Task: estimate the ML-r²SCAN result for the (210) cubic Au-Sn-Al compound Au₂SnAl surface (space group Fm3̄m, cubic).
Answer: work function φ 4.52 eV

Q: What does ML-r²SCAN give for a (112)-oriented surface of tetragonal SrPd₂Ge₂ (strontium palladium germanide) (space group P4/nmm, tetragonal)?
A: The work function φ is 3.70 eV.